Surrogate-model predictions

Fm-3m BaS(100) on F-43m ZnS(110) by ML-r²SCAN+rVV10 → work of separation (WoS) 0.43 J m⁻²
Pm-3m ScPt3 (110) on a Fm-3m LaBi (100) substrate by ML-r²SCAN+rVV10 → work of separation (WoS) 2.64 J m⁻²
Pm-3m Po (100) on a F-43m YPtSb (100) substrate by ML-r²SCAN+rVV10 (remark: this method failed a lab check: work of separation) → work of separation (WoS) 1.2 J m⁻²
Fd-3m LiZn (100) on an I4/mcm Co2B (110) substrate by ML-r²SCAN+rVV10 → work of separation (WoS) 3.19 J m⁻²